Formula	Space group	Functional	Result
Ti4Mo	I4/mmm, No. 139	ML-DFT-r2SCAN	solar absorptance of an opaque sample 39.7 %
C7H15N3O6	P1	ML-r²SCAN+rVV10	predicted energy gap including spin-orbit interaction 4.79 eV